Estimated by a model fitted to DFT

With ML-predicted HSE06, we obtain for the interstitial Pd atom carrying total charge +3 in monoclinic HfO2 a long-range migration barrier of 3.54 eV. Calculations on interstitial As diffusion in In2O3 (Ia-3) (bixbyite, charge +1) with estimated r2SCAN yield an activation energy for migration of 1.07 eV. With ML-r2SCAN, we obtain for diffusing O interstitials in TiSi2 (C54) a migration barrier of 1.05 eV. Calculations on Ti_i in charge state +4 in Cu2O (cuprite) with ML-predicted HSE06 yield a migration enthalpy of 0.73 eV. Calculations on Au on interstitial sites [-1] in orthorhombic YF3 with ML-estimated r2SCAN yield a migration barrier of 0.94 eV. With estimated r2SCAN, we obtain for vacancy-mediated C_N (V_N partner) in the +2 charge state in Si2N2O (orthorhombic) a migration barrier of 3.88 eV. Calculations on Sb in interstitial configuration, q = +1 in Si3N4 (β-phase) with ML-estimated r2SCAN yield an activation energy for migration of 0.11 eV. Calculations on substitutional P on the O sublattice diffusing with a O vacancy in charge state +1 in SrTiO3 (tetragonal) with ML-r2SCAN yield a diffusion barrier of 1.27 eV. Calculations on interstitial Pt atoms with charge +4 in ZrSiO4 (zircon-type) with ML-estimated HSE06 yield a migration barrier of 1.21 eV. Calculations on the Sn interstitial in the +2 charge state in AlAs (F-43m) (zinc-blende) with ML-r2SCAN yield an energy barrier for diffusion (excluding formation) of 1.43 eV. With ML-estimated r2SCAN, we obtain for interstitial He atoms in the +2 charge state in InP (F-43m) (zinc-blende) a migration barrier of 1.05 eV. With surrogate r2SCAN, we obtain for diffusing N interstitials [+3] in rock-salt MgO a migration barrier of 1.37 eV. Calculations on the +3 state of Lu in interstitial configuration in SiC (F-43m) (3C) with estimated r2SCAN yield a migration barrier of 2.8 eV. Calculations on I_O + V_O complex carrying total charge -1 in BeO (P63mc) (wurtzite) with surrogate HSE06 yield a long-range migration barrier of 5.74 eV. Calculations on the Zr_Cd–V_Cd complex with charge 0 in CdTe (zinc-blende) with surrogate r2SCAN yield a migration barrier of 1.36 eV. With ML-r2SCAN, we obtain for interstitial N in charge state 0 in ZnS (F-43m) (zinc-blende) a long-range migration barrier of 1.52 eV.